Estimated by a model fitted to DFT

- monoclinic HfO2, Ti–H defect pair (Ti_Hf–H_i): ML-predicted HSE06 (remark: shallow levels aren't counted) charge-state transition level (0/2-) referenced to the VBM 4.39 eV
- ZrO2 (P42/nmc, no. 137), Al interstitial migration, tetragonal, q = +1: surrogate r²SCAN migration barrier 1.65 eV
- 4H-SiC (P63mc, no. 186), Zn–vacancy defect pair (Zn_Si–V_Si): surrogate HSE06 pair binding energy (Zn_Si^2- + V_Si^0 ⇌ (Zn_Si–V_Si)^2-, positive means attraction) 0.04 eV
- θ-Al2O3 (C2/m, no. 12), Ni–Sn defect pair (Ni_Al–Sn_Al): ML-estimated HSE06 pair binding energy (Ni_Al^1- + Sn_Al^0 ⇌ (Ni_Al–Sn_Al)^1-, positive means attraction) 0.43 eV
- c-Si, Ag–Cr defect pair (Ag_Si–Cr_i): estimated HSE06 (remark: shallow levels aren't counted) charge-state transition level (0/1-) referenced to the VBM 0.89 eV
- bixbyite In2O3 (Ia-3, no. 206), S–Ta defect pair (S_O–Ta_In): ML-HSE06 pair binding energy (S_O^2+ + Ta_In^2+ ⇌ (S_O–Ta_In)^4+, positive means attraction) -1.23 eV
- GaN (P63mc, no. 186), Mn interstitial migration, wurtzite, q = +1: surrogate r²SCAN migration barrier 1.23 eV